formula; space group; system; theory; work function φ [eV]
MnSnTe7Pd2; P21/c; (10-1) surface; ML-r2SCAN; 4.91